Estimated by a model fitted to DFT

ML-predicted HSE06 run on monoclinic ZrO2 (space group P21/c), P on O's site next to interstitial Be finished: binding energy of the complex ((P_O-Beᵢ) (q = +1) from P_O (q = -1) + Beᵢ (q = +2), isolated defects minus complex) = 1.13 eV